According to ML-r²SCAN, Er2Ti2O7 in Fd-3m (at 300 K) has an isotopically pure lattice thermal conductivity of 1.69 W/(m K).
At the ML-r2SCAN+rVV10 level, orthorhombic Mg3TeSe2 in Pnma (temperature: 300) shows a mean lattice thermal conductivity with one isotope of each element at 300 K by the Boltzmann equation in r2SCAN of 4.3 W/(m K).
At the ML-r²SCAN level, rhombohedral Sr12Y3In4MoSe24 in R-3c (at 300 K) shows an isotopically pure lattice thermal conductivity of 1.13 W/(m K).
According to ML-r²SCAN, Ba8Pt8WTe7O48 in P312 (at 300 K) has an isotopically pure lattice thermal conductivity of 4.7 W/(m K).